Neural-network predictions for materials that may not exist.

- HfSnMo5Pd4Pt3 in Pm: ML-DFT-r2SCAN formation energy per atom -0.34 eV/atom
- Cu6Bi3Sb3S8O4 in P2_1/m: ML-r²SCAN+rVV10 formation energy per atom -0.59 eV/atom
- Y13W7IrPt6Sn (100) surface in P1: ML-DFT-r2SCAN surface energy γ 1.41 J/m²
- Sc3Cr2SeO5 in Imma: ML-DFT-r2SCAN ρ(300 K) 63 μΩ cm
- Sr2MgBiSb3Br6O6 in Ccc2: ML-r²SCAN and r²SCAN+rVV10 static k value 19.9
- GeSc2S4 in R3m: ML-r²SCAN+rVV10 shear modulus G 22.1 GPa
- CaSn11Zn in C2/m, paired Sn-on-Zn and Zn-on-Sn antisites, charge: 0: ML-DFT-r2SCAN site-exchange energy for two neighboring atoms 0.34 eV
- GaPO3Se (112) surface in P1, from the bulk band edges: ML-DFT-HSE06 valence band maximum below the vacuum level 8.21 eV
- Mg3Ge4Rh2S11 in P-3m1: ML-DFT-r2SCAN hole effective mass m_p* 1.81 m_0
- Sr4InIrO8 (010) surface in Cmmm, from the bulk band edges: ML-DFT-r2SCAN valence band maximum below the vacuum level 3.09 eV
- AlCr2GaN4 in Cm: ML-DFT-r2SCAN m_e* 1.46 m_0
- Pnma GeSe(001) with a P6_3/mmc Cr2AlC(0001) overlayer, lattice match 2: ML-r²SCAN+rVV10 with HSE06 band edges (remark: this method failed a lab check) n-type Schottky barrier height 0.73 eV
- La3SbP2 (001) surface in Immm: ML-r²SCAN+rVV10 surface energy γ 0.76 J/m²
- Ti39InSb9Rh3 in P4/mmm: ML-revTPSS estimated band gap 0.00 eV
- Hf in P6_3/mmc, platinum dissolved at low concentration: ML-DFT-r2SCAN impurity solution energy relative to its pure element -0.97 eV
- La5Y11Al3Sb3O36 in Pmm2: ML-DFT-r2SCAN m_e* 0.77 m_0